Values estimated by a neural network (not first-principles results).

formula & symmetry & system & theory & remark & result \\
\hline
Cu(111) on Y2Si2O7(111) (thortveitite structure) & - & - & ML-r²SCAN+rVV10 with HSE06 band edges & - & Φ$_{Bn}$ 2.55 eV \\
Y$_{2}$C$_{3}$(100) contact on Rb$_{2}$CaH$_{4}$(001) & - & - & ML-r²SCAN+rVV10 with HSE06 band edges & this method failed a lab check & Φ$_{Bn}$ 0.90 eV \\
KRb₂In₂Cl₄F₅ & P4/mmm & - & ML-r²SCAN+rVV10 & - & heat of formation -2.51 eV/atom \\
amorphous Al51Se27Ta22 oxynitride with 11% N & - & - & an ML model of a learned potential & - & density 4.51 g/cm^3 \\
orthorhombic strontium orthostannate & Cmce, no. 64 & Al atom occupying a Sn lattice site (AlSn) & ML-HSE06 & further charges may be stable & (−1/0) level relative to the valence band maximum 1.04 eV \\
interface of SrHf$_{x}$Sn$_{1-x}$O$_{3}$ (x = 0.5) with Ca$_{x}$Pb$_{1-x}$SnO$_{3}$ (x = 0.5), strained to BaSn$_{0.5}$Ge$_{0.5}$O$_{3}$ (001) & - & - & an ML model of a dielectric-dependent hybrid+SOC & this method failed a lab check & conduction-band edge of Ca$_{0.5}$Pb$_{0.5}$SnO$_{3}$ above that of SrHf$_{0.5}$Sn$_{0.5}$O$_{3}$ -2.18 eV \\
monoclinic Ni$_{5}$NbC$_{5}$ & C2/m, no. 12 & - & ML-r2SCAN & - & bulk modulus B$_{0}$ 249 GPa \\
Li(110) on LaScO3(100) (orthorhombic perovskite structure) & - & - & ML-r²SCAN+rVV10 & this method failed a lab check & work of separation 1.22 J/m2 \\
non-crystalline Hf$_{0.71}$Al$_{0.19}$P$_{0.1}$O$_{1.955}$ & - & - & ML-r²SCAN+rVV10 & a learned potential made the glass & density 7.70 g/cm^3 \\
monoclinic Sc$_{3}$Ti$_{9}$Al$_{2}$Bi$_{2}$ & C2/m, no. 12 & - & ML-HSE06 with spin-orbit coupling & - & predicted band gap 0.04 eV \\
bcc chromium & - & V as a dilute alloying solute & ML-r2SCAN & - & ΔH$_{sol}$ (elemental solute reference) 0.17 eV \\
non-crystalline Ge$_{0.05}$Si$_{0.23}$Te$_{0.37}$Se$_{0.35}$ & - & - & ML-r²SCAN with HSE06's shift & a learned potential made the glass; this method failed a lab check & predicted optical gap E$_{opt}$ from Tauc extrapolation 1.19 eV \\